Every entry in this file is a machine-learned estimate of what the listed functional would return, not a calculated or measured result. Some random noise has been added.

With exchange and correlation described by surrogate r2SCAN+rVV10, the relaxed separation work (lower of the values for leaving the impurity on the film or on the substrate) for an interface holding Cl impurities at 9.8e14 cm⁻² between Ta(110) and N-ended Ta2N(11-21) (ε-Fe2N structure) (remark: this method has passed no lab check, and failed one on pairs that react) is 0.6 J/m².
Estimated pairing energy (isolated neutral defects minus neutral pair, positive if bound) for Pd on a host lattice site and a substitutional Pt atom in adjacent positions in the silicon lattice (surrogate HSE06): 0.60 eV.
Surrogate HSE06 | the nearest-neighbour configuration of the Na_i defect and an interstitial Ag atom in silicon (remark: all defects neutral) | defect-defect binding energy | 0.7 eV
Next is Au(111)/LaScO3(001) (orthorhombic perovskite structure) with B at an areal density of 7.2 nm^-2 between film and substrate (remark: not checked against measurements), where surrogate r2SCAN puts the relaxed film-substrate work of separation at 1.23 J/m2.
The surrogate r2SCAN value of the relaxed separation energy per unit area for the Au(001)/scheelite-type CaMoO4(001) interface with S impurities at 9.2e14 cm⁻² (remark: not checked against measurements) is 0.0 J/m2.
As for a single Zr interstitial at the Si(001) face beneath a layer of Ni3Ge (Cu3Au type) (remark: an idealized interface), the interface segregation energy (lowest-energy interface site minus semiconductor bulk site) with surrogate r2SCAN comes out at -3.4 eV.
The table lists the surrogate HSE06 cumulative binding energy for a vacancy whose nearest neighbours include two Ge and one Sn in Si (Fd-3m) (remark: all defects neutral) as 2.4 eV.
Here the defect binding energy (pair and separate parts all uncharged, positive means bound) for the nearest-neighbour configuration of a single Ni atom replacing Si and interstitial S in silicon is given by surrogate HSE06 as 1.53 eV.
For the Sn_Si substitutional defect at the boundary between Si(110) and a film of ScAg (relaxed from COD 1509537) (remark: an idealized interface), we find the surrogate r2SCAN segregation energy (minimum dopant energy over interface sites minus its energy within the semiconductor) to be -0.19 eV.
The pair binding energy (energy of the isolated neutral defects minus that of the neutral pair) obtained with surrogate HSE06 for Si with one Ni atom in an interstitial position sitting right next to a single Mo atom replacing Si is 1.2 eV.
The surrogate r2SCAN+rVV10 number for the interfacial work of separation of Sn(100) on zircon-type ZrSiO4(101) with Cr impurities at 2.8e14 cm⁻² between them (remark: this method failed a lab check: a work of adhesion's change between two substrates) is about 1.10 J/m².
Property: relaxed work of separation; system: an overlayer of TiN(001) on Si2N2O(110) (sinoite structure) with S at 0.46 monolayer coverage at the buried interface (remark: this method failed its lab check); surrogate r2SCAN+rVV10 value: 0.9 J/m2.
For interstitial F at the interface of SiGe(001) with an overlayer of VIr (remark: an idealized interface), the bulk-to-interface transfer energy (dopant energy at the best interface site minus that in the semiconductor) at the surrogate r2SCAN level of theory is -0.6 eV.
